# Estimates from a network trained on simulations for materials that may not exist (not calculations)

MgMn4Te5 in I-4; ML-r²SCAN; total magnetic moment per atom 0.000 μB per atom
tetragonal NaCuF3 in I4/mcm; ML-r²SCAN+U; total magnetic moment per atom 0.000 μB per atom
trigonal Mg2Ga2S5 in P-3m1; ML-r²SCAN+D4; total magnetic moment per atom 0.000 μB per atom
orthorhombic SrHfN2 in Pmmn; ML-r²SCAN; total magnetic moment per atom 0.000 μB per atom